Machine-learning estimates for known or invented materials (not calculations).

[ML-r2SCAN+U] Be7O8Zn (space group C2), Zn_Be–Be_Zn double antisite, charge: 0: swap energy ΔE_swap for two nearby atoms = -0.1 eV
[ML-r2SCAN] a-HfO2 covered by largely disordered Mo3La, with 2 O/nm² at the interface (remark: a learned potential made the glass): W_sep (unrelaxed) = 3.4 J/m²
[ML-r2SCAN+rVV10] β-Mg2Si(111) covered by rhombohedral Ge4As2Te7(0001) (remark: this method failed a lab check): work of interfacial separation = 0.6 J/m²
[ML-r2SCAN+rVV10] Ga2GeTe (space group I-42d), (101) surface, from the bulk band edges: ionisation energy = 4.7 eV
[ML-r2SCAN+rVV10] (32-1)-oriented Ga4MnS8Zn surface (space group C2): ionisation energy = 6.1 eV
[ML-r2SCAN+rVV10 with HSE06 band edges] I4/mmm Gd2BiO2(001) on Fddd Sc2S3(111) (remark: this method failed a lab check; 4f levels left out): n-type Schottky barrier = 0.1 eV
[ML-r2SCAN+rVV10] (NH4)2Y5(HPO3)6·4H2O (space group P-1): formation energy from the elements = -1.9 eV per atom
[ML-r2SCAN and r2SCAN+rVV10] Cr16O23 (space group C2): low-frequency dielectric constant = 12
[ML-r2SCAN] MoNi (space group P21/m), (100) surface: E_surf = 2.7 J/m²
[ML-r2SCAN+rVV10] (010)-oriented AlAs2Cs2Na surface (space group Cmce): ionisation energy = 1.5 eV
[ML-r2SCAN+rVV10] AlPO3ClI (space group P3): predicted band gap = 4.3 eV
[ML-r2SCAN] Ca4ZrTi3Si4O20 (space group P-1), (11-2) surface: ionisation energy = 6.8 eV
[ML-r2SCAN+rVV10] α-SrUO4(01-12) covered by orthorhombic TiSi(210) (remark: this method failed a lab check): work of interfacial separation = 1.6 J/m²
[ML-r2SCAN with HSE06's shift] niobium silicon zirconium oxynitride glass (Si/(Nb+Si+Zr) = 0.17, Zr/(Nb+Si+Zr) = 0.05, N/(N+O) = 0.29) (remark: a learned potential made the glass; this method failed a lab check): predicted optical band gap (Tauc) = 3.3 eV
[ML-r2SCAN with HSE06 band edges] PdSn4 in contact with β-Ga2O3(100) (remark: this method failed a lab check): n-type Schottky barrier = 0.7 eV
[ML-r2SCAN+rVV10] Sn (space group C2/m), dilute As solute: dissolution energy from the elemental solute = 0.2 eV
[ML-r2SCAN] amorphous SiO2/HfO2 with an oxide layer of 50% La and 50% W (remark: a learned potential made the glass; this method failed a lab check; the HfO2 is largely crystalline): threshold-voltage change (ΔV_TH) = -0.42 V
[ML-r2SCAN+rVV10] PtO(SO4) (space group I-4): predicted band gap = 1.1 eV
[ML-r2SCAN with HSE06 band edges] Ni2Si in contact with GaN(10-10) (remark: this method failed a lab check): n-type Schottky barrier = 0.9 eV
[ML-r2SCAN] AsBa16N8O24P7 (space group Fdd2): conduction-band effective mass = 2.1 m0
[ML-r2SCAN with HSE06 band edges] Nb3Ir in contact with AlGaN2(0001) (remark: this method failed a lab check): n-type Schottky barrier = 1.2 eV
[an ML model of a learned potential] As0.07Sb0.23Se0.7 glass: density = 4.9 g/cc
[ML-HSE06 + SOC] HgZnS (31.25% Hg)–ZnCdSe (93.75% Zn) heterointerface, coherently strained to (110)-oriented GaAs (remark: this method failed a lab check): conduction band offset E_c(Zn0.9375Cd0.0625Se) − E_c(Hg0.3125Zn0.6875S) = 0.6 eV
[ML-r2SCAN+rVV10] Al(001)/ZrO2(210) (polar orthorhombic hafnia structure) (remark: this method failed a lab check): work of separation (WoS) = 1.2 J/m²